1. Ba$_{2}$Mg$_{3}$H$_{3}$Cl$_{3}$O$_{5}$ in P2$_{1}$: ML-r2SCAN electron effective mass m* 0.43 m_e
2. Rb$_{3}$Ta$_{6}$NbAlO$_{15}$F$_{11}$ in P$\bar{1}$: ML-r2SCAN electron effective mass m* 2.74 m_e
3. Au$_{3}$TaSe$_{4}$ in P$\bar{4}$3m: ML-r2SCAN+rVV10 electron effective mass m* 0.196 m_e
4. Cs$_{7}$NiP$_{9}$H$_{7}$S$_{27}$ in I$\bar{4}$m2: ML-r2SCAN+rVV10 electron effective mass m* 14.6 m_e
5. Ca$_{2}$Pa$_{3}$Mo$_{2}$O$_{14}$ in P2/m: ML-r2SCAN+U electron effective mass m* 4.1 m_e
6. Cs$_{2}$NaAs in P6$_{3}$/mmc: ML-r2SCAN+rVV10 electron effective mass m* 0.201 m_e
7. ScInO3 in Ibca: ML-r2SCAN electron effective mass m* 0.41 m_e
8. FrRb$_{2}$LaF$_{6}$ in P4mm: ML-r2SCAN electron effective mass m* 0.54 m_e
9. Ca$_{4}$Ga$_{6}$O$_{12}$(SO$_{4}$) in I$\bar{4}$: ML-r2SCAN electron effective mass m* 0.46 m_e
10. rhombohedral LiLaSe2 in No. 166: ML-r2SCAN+rVV10 electron effective mass m* 0.54 m_e
11. Sb$_{2}$CoO$_{6}$ in C2/m: ML-r2SCAN+U+rVV10 electron effective mass m* 0.33 m_e
12. tungsten oxide tetrafluoride in I4: ML-r2SCAN+rVV10 electron effective mass m* 6.1 m_e
13. BaPb$_{2}$Se$_{3}$ in Immm: ML-r2SCAN+rVV10 electron effective mass m* 0.268 m_e
14. Ca$_{2}$YbAsO$_{6}$ in Fm$\bar{3}$m: ML-r2SCAN electron effective mass m* 19.2 m_e
15. Mn(S$_{2}$H$_{5}$)Cl$_{3}$·2H$_{2}$O in P2$_{1}$/c: ML-r2SCAN+U+rVV10 electron effective mass m* 3.5 m_e
16. Na4SrGe2S9 in P21: ML-r2SCAN electron effective mass m* 1.48 m_e
17. α-pentalithium aluminate: ML-r2SCAN electron effective mass m* 0.57 m_e
18. Sr2YRuO6 in P21/c: ML-r2SCAN electron effective mass m* 0.93 m_e
19. C$_{16}$H$_{26}$CoO$_{2}$W$_{4}$ in P$\bar{1}$: ML-r2SCAN+rVV10 electron effective mass m* 10.8 m_e
20. C15H22O2 in P21: ML-r2SCAN+rVV10 electron effective mass m* 7.7 m_e
21. Cs$_{5}$N$_{2}$I$_{4}$ in P2/m: ML-r2SCAN+rVV10 electron effective mass m* 3.7 m_e
22. Sb13H14C4NCl3O4 in P-1: ML-r2SCAN+rVV10 electron effective mass m* 1.24 m_e
23. K$_{2}$ScIrI$_{4}$ in C2/c: ML-r2SCAN+rVV10 electron effective mass m* 2.48 m_e
24. BaAsO$_{2}$ in R$\bar{3}$m: ML-r2SCAN+U electron effective mass m* 0.94 m_e
25. Se$_{15}$Li$_{22}$O in P2$_{1}$: ML-r2SCAN+rVV10 electron effective mass m* 0.73 m_e
26. CaZrGeO5 in C2/c: ML-r2SCAN electron effective mass m* 0.56 m_e
27. LiGeF2Br in R-3m: ML-r2SCAN+rVV10 electron effective mass m* 0.63 m_e
28. Ba$_{2}$GaO$_{3}$F in P4/nmm: ML-r2SCAN electron effective mass m* 0.44 m_e
29. TlHgInCl$_{2}$ in P2$_{1}$/m: ML-r2SCAN+rVV10 electron effective mass m* 0.40 m_e
30. Ni2MnO6 in P41212: ML-r2SCAN+U+rVV10 electron effective mass m* 3.3 m_e
31. CsCaNbO$_{4}$ in I$\bar{4}$m2: ML-r2SCAN electron effective mass m* 0.70 m_e
32. C$_{12}$H$_{19}$N$_{3}$O$_{3}$ in P2$_{1}$: ML-r2SCAN+rVV10 electron effective mass m* 8.3 m_e